Task: estimate the ML-r2SCAN+rVV10 result for amorphous Se46B30La24 oxide (remark: a learned potential made the glass).
Answer: Young's modulus (Y) 45.8 GPa

Q: What does an ML model of a dielectric-dependent hybrid + SOC give for the β-AlGaO3/β-Al0.75In0.25GaO3 heterojunction (substrate: β-In0.25Ga1.75O3(001)) (remark: this method failed a lab check)?
A: The valence band step from β-Al0.75In0.25GaO3 to β-AlGaO3 is -0.04 eV.